# Machine-learning estimates

Compound & Symmetry & Case & Functional & Remark & Result \\
\hline
BaHgSe$_{2}$ & Pmc2$_{1}$, No. 26 & substitutional Tm impurity at the Hg site (TmHg) & ML-r2SCAN+rVV10 with HSE06 band edges & further charges may be stable; 4f levels left out & (0/+) CTL above the VBM 1.5 eV \\
TlCrMoF6 & C2/c & - & ML-r2SCAN+U & - & bulk modulus K 33 GPa \\